Values estimated by a neural network (not first-principles results):

Formula, Theory, Unrelaxed work of separation [J/m²]
monolayer ZrNCl on Ti(11-20), ML-r2SCAN+rVV10, 1.60
NbS₂/ML WSi₂N₄, ML-r2SCAN+rVV10, 0.33
PtTe₂/ML BiOBr, ML-r2SCAN+rVV10, 0.22
ZrSiTe/ML ZrSe₂, ML-r2SCAN+rVV10, 0.27
VN(100)/ML GaTe, ML-r2SCAN+rVV10, 0.40
Td-WTe₂/ML MoSSe (Se side down), ML-r2SCAN+rVV10, 0.26
Mg(101̄0)/ML BiOI, ML-r2SCAN+rVV10, 0.33
monolayer WSSe (S side down) on Zn(0001), ML-r2SCAN+rVV10, 0.45
monolayer ZrNCl on NiSi2(110), ML-r2SCAN+rVV10, 0.28
ZrSiS/ML MoS₂, ML-r2SCAN+rVV10, 0.30
monolayer GeSe on HfSiS, ML-r2SCAN+rVV10, 0.36
Ag(100)/ML WSi₂N₄, ML-r2SCAN+rVV10, 0.43